A fitted model's guesses for known or invented materials.

compound  space group  functional  single-crystal elastic constant C12 [GPa]
monoclinic GaTi₄Zn  No. 12  ML-r2SCAN  103
monoclinic Sb₃Se₄  No. 12  ML-r2SCAN+rVV10  29
SrZn3Sn4O12  Im-3  ML-r2SCAN  126
monoclinic Co₄SSe₂Te  No. 10  ML-r2SCAN  28
Sn4SbTe2  R-3m  ML-r2SCAN  24
hexagonal AsMg₂Pt  No. 194  ML-r2SCAN  105
Ag5Ca(ScO4)6  P1  ML-r2SCAN+U  95
monoclinic Ga₄HfMg₂Nb  No. 10  ML-r2SCAN  73
monoclinic S₄Sb₂Sr  No. 14  ML-r2SCAN  19
orthorhombic Mn₃O  No. 62  ML-r2SCAN  52
Sr4Au2Al  R-3m  ML-r2SCAN  23
tetragonal Fe₄Ga₃Si  No. 123  ML-r2SCAN  97